Machine-learning estimates, not calculations

When Se replacing an O atom next to interstitial H in rutile SnO2 (P42/mnm) is calculated with surrogate HSE06, the neutral complex dissociation energy is 0.15 eV.
We ran ML-estimated HSE06 on a Ga_Hf substitution paired with Lu in place of one Hf atom in Hf0.5Zr0.5O2 in hafnia's polar orthorhombic form, with Hf and Zr in alternate (001) planes and found that its binding energy for Ga_Hf(-3) + Lu_Hf(-1) → Ga_Hf–Lu_Hf(-4) is -0.33 eV.
We ran ML-estimated HSE06 on iron on the aluminum site next to a vacancy on the oxygen site in α-Al2O3 (R-3c) and found that its equilibrium binding energy at the valence band's top is -1.1 eV.
When Nb on the Cd site paired with a Ni atom at an interstitial site in zinc-blende CdTe (F-43m) is calculated with ML-HSE06, the association energy for Nb_Cd(0) + Ni_i(0) → Nb_Cd–Ni_i(0) is 0.19 eV.
When Mg on W's site next to interstitial H in 2H-WSe2 (P63/mmc) is calculated with estimated HSE06, the association energy for Mg_W(-1) + H_i(+1) → Mg_W–H_i(0) is 0.89 eV.
We ran ML-predicted HSE06 on a complex of silicon replacing a molybdenum atom and interstitial hydrogen in 2H-MoS2 (P63/mmc) and found that its energy gain upon Si_Mo(-2) + H_i(+1) → Si_Mo–H_i(-1) is 1.93 eV.
We ran ML-HSE06 on the Be_Si substitutional defect paired with substitutional Ga on the Si site at nearest-neighbour distance in α-quartz SiO2 and found that its charge-conserving binding energy for Be_Si(+1) + Ga_Si(0) → Be_Si–Ga_Si(+1) is 1.42 eV.
We ran estimated HSE06 on the first-neighbour pair formed by F at a site normally held by P and an empty P lattice site in zinc-blende GaP and found that its fixed-charge binding energy (q = -1) is 1.08 eV.